Neural-network predictions for materials that may not exist (not first-principles results).

Cs7TaP4 [Pmn21]; ML-r²SCAN + spin-orbit coupling; spin-splitting energy ΔE (CB) 0.2 meV
BaSrZnAs2 [Cmc21]; ML-r²SCAN + spin-orbit coupling; spin-splitting energy ΔE (CB) 0.0 meV
FrPaBr6 [R-3m]; ML-r²SCAN + spin-orbit coupling; spin-splitting energy ΔE (CB) 0.0 meV
LiMnScS3 [P21/m]; ML-r²SCAN + spin-orbit coupling; spin-splitting energy ΔE (CB) 0.0 meV
ordered Y2Sn0.5Ge0.5Se4 [Pnma]; ML-r²SCAN + spin-orbit coupling; spin-splitting energy ΔE (CB) 0.0 meV
Rb2VICl6 [P21]; ML-r²SCAN + spin-orbit coupling; spin-splitting energy ΔE (CB) 0.1 meV
BiCd2SbI4 [P2/m]; ML-r²SCAN + spin-orbit coupling; spin-splitting energy ΔE (CB) 0.0 meV
Rb3MoO3F3 [R3]; ML-r²SCAN + spin-orbit coupling; spin-splitting energy ΔE (CB) 0.0 meV
Ba2HfO2S2 [I4/mmm]; ML-r²SCAN + spin-orbit coupling; spin-splitting energy ΔE (CB) 0.0 meV
AlIn2CuSe3S2 [I212121]; ML-r²SCAN + spin-orbit coupling; spin-splitting energy ΔE (CB) 0.0 meV
K3Y2Cl9 [R-3c]; ML-r²SCAN + spin-orbit coupling; spin-splitting energy ΔE (CB) 0.0 meV
Y2Te3 [P61]; ML-r²SCAN + spin-orbit coupling; spin-splitting energy ΔE (CB) 0.1 meV
C15Cl22N2 [R3m]; ML-r²SCAN + spin-orbit coupling; spin-splitting energy ΔE (CB) 0.0 meV
Sc6O7(SO4)2 [Ccc2]; ML-r²SCAN + spin-orbit coupling; spin-splitting energy ΔE (CB) 0.0 meV
NaH [Fm-3m]; ML-r²SCAN + spin-orbit coupling; spin-splitting energy ΔE (CB) 0.0 meV
MgSbNbO6 [P-31c]; ML-r²SCAN + spin-orbit coupling; spin-splitting energy ΔE (CB) 0.0 meV
AgSnPo2AtPb [P-1]; ML-r²SCAN + spin-orbit coupling; spin-splitting energy ΔE (CB) 0.0 meV
K3AlF6 [I4/m]; ML-r²SCAN + spin-orbit coupling; spin-splitting energy ΔE (CB) 0.0 meV
Au3NbTe2S2 [Cmm2]; ML-r²SCAN + spin-orbit coupling; spin-splitting energy ΔE (CB) 0.5 meV
RbCuPdO5 [P21/m]; ML-r²SCAN + spin-orbit coupling; spin-splitting energy ΔE (CB) 0.0 meV
TiICl3 [Cc]; ML-r²SCAN + spin-orbit coupling; spin-splitting energy ΔE (CB) 3.1 meV
NaCd2InO4 [Cm]; ML-r²SCAN + spin-orbit coupling; spin-splitting energy ΔE (CB) 0.0 meV
ordered LaCl0.5Br2.5 [Pm]; ML-r²SCAN + spin-orbit coupling; spin-splitting energy ΔE (CB) 1.7 meV
YBi7Ti6S24 [P1]; ML-r²SCAN + spin-orbit coupling; spin-splitting energy ΔE (CB) 61.3 meV